According to ML-r2SCAN meta-GGA, triclinic Ag2 S3 Se1 Sn1 Sr1 (space group #1) has a maximum thickness-shear-mode (TSM) coupling coefficient k² of 2.6 %.

At the ML-r2SCAN meta-GGA level, a (10-10)-oriented trigonal La2 O11 Ti4 surface (space group #159) (from the bulk band edges) shows an EA of 3.27 eV.

At the ML-r2SCAN meta-GGA level, WV2Si6 (space group C222) shows a universal anisotropy of 0.034.

At the ML-r2SCAN meta-GGA level, trigonal B1 Cu1 In1 N1 Sn2 (space group #149) shows a density of 6.44 g/cc.

According to ML-DD-RSH-CAM, H(i) in orthorhombic Al1 Au1 Te2 (space group #72) (remark: further charges may be stable) has a (-/0) defect level below the bottom of the conduction band of 0.37 eV.

According to ML-r2SCAN+U+rVV10, tetragonal Br5 Cs2 Ni1 (space group #107) has an electron eff. mass (ab plane) of 2.21 mₑ.

According to ML-r2SCAN+rVV10, monoclinic Co1 Nb2 Te6 (space group #12) has a reflectivity for light of wavelength 633 nm of 40.7 %.

According to ML-r2SCAN meta-GGA, hexagonal Ca2 Ni1 V3 (space group #194) has a width of the photon-energy range with hyperbolic dispersion of 0.000 eV.